Surrogate-model predictions (not first-principles results)

Compound & Symmetry & System & Method & Surface energy [J m-2] \\
\hline
Au2RhSn & P4/mmm & (101) surface & ML-r2SCAN & 0.87 \\
La$_{2}$TiVN$_{5}$(010) slab & Cmc2$_{1}$ & - & ML-r2SCAN & 1.08 \\
Ca$_{7}$Co$_{4}$Sn$_{13}$(100) slab & Pnma & - & ML-r2SCAN & 0.77 \\
FeCoNi(001) slab & Cmmm & - & ML-r2SCAN & 2.50 \\
AgMn$_{2}$O$_{4}$(110) slab & P2$_{1}$ & - & ML-r2SCAN & 0.82 \\
Pt$_{4}$Si(010) slab & Ccce & - & ML-rev-vdW-DF2 & 1.88 \\
NpZn$_{2}$(110) slab & Fd-3m & - & ML-r2SCAN & 1.32 \\
YIn$_{3}$O$_{3}$(100) slab & Cmc2$_{1}$ & - & ML-r2SCAN & 0.34 \\